# Learned estimates of DFT results for real and hypothetical materials (not simulated directly)

ML-r2SCAN+rVV10 run on YBr₂F [P6₃/mmc] finished: mean electron mass = 1.1 m_e